Calculated results with some random noise added

A Si_Hf substitution paired with substitutional Zr on the Hf sublattice in baddeleyite-type HfO2 was studied in approximate HSE06, where its binding energy (positive if they attract) (between neutral defects) equals 0.07 eV.